Rough figures, taken from calculations and perturbed at random.

For the segregation energy from the bulk for As for Ge in the film (site 7, with 8 Ti and 1 Si as neighbours) at a contact of amorphous Ti0.62(Si,Ge)0.38 on Si0.5Ge0.5, sample 1, the approximate r²SCAN (VASP, unrelaxed, k points: 2) value is -1.42 eV.
The entry for Mg on C's site next to Mg on C's site in C (Fd-3m) records the approximate HSE binding energy (positive if they attract) (between neutral defects) as about 2.6 eV.
[approximate HSE] The migration barrier (within the (0 0 1) plane) for migration of the Fe interstitial in ordered zinc-blende In0.5Ga0.5As (No. 115, 1+ charge state, unpaired electrons: 3) (remark: The search reached its limit of time before it had tried every likely hop, so a lower path is likelier than usual) is 0.24 eV.
System: GaAs/In0.375Al0.625P0.9375Sb0.0625 on GaAs(001); functional: approximate HSE06+SOC; hole barrier from the first layer into the second: about 0.54 eV.
Modelling the phosphorus dopant replacing silicon at site 1 of atomic plane 3 (coordinated by 4 Si) at the interface between silicon and amorphous Pt0.50Si0.50, sample 3 with approximate r²SCAN (Ansatz, on VASP's structure), one finds that the segregation energy from the bulk is about -0.97 eV.
Turning to an Ag–Sn defect pair (Ag_Zn–Sn_Zn) in wurtzite ZnO, the approximate HSE binding energy (positive if they attract) (between neutral defects) amounts to about 2.6 eV.
